Surrogate-model predictions

formula	symmetry	case	method	result
h-BN	P63/mmc	gallium substituting for boron paired with an extra, interstitial beryllium atom	surrogate HSE06	binding energy evaluated at mid-gap 1.33 eV
3C-SiC	-	nearest-neighbor pair of interstitial potassium and zinc replacing a silicon atom	surrogate HSE06	binding energy in the neutral charge state 2.69 eV
monoclinic HfO2	-	complex of selenium on the oxygen site and yttrium at a hafnium site	ML-estimated HSE06	binding energy for E_F pinned at mid-gap 0.18 eV
sapphire (Al2O3)	-	O occupying one Al site directly beside Ca occupying one Al site	surrogate HSE06	pair binding energy at total charge -6 -0.2 eV
wurtzite GaN	P63mc	Re at a site normally held by Ga with the Sc_Ga substitutional defect as its nearest neighbour	ML-predicted HSE06	binding energy of the complex formed via Re_Ga(0) + Sc_Ga(0) → Re_Ga–Sc_Ga(0) 0.23 eV
α-quartz GeO2	P3121	Hf on Ge's site next to interstitial K	ML-estimated HSE06	pair binding energy (Hf_Ge(0) + K_i(-1) → Hf_Ge–K_i(-1)) 0.41 eV
Ge	Fd-3m	Cr on interstitial sites [+2], diamond-cubic	ML-r2SCAN	hopping barrier for long-range diffusion 0.63 eV
diamond cubic Si	-	Cl_i-Fe_i complex	ML-predicted HSE06	binding energy of the +1 complex 0.61 eV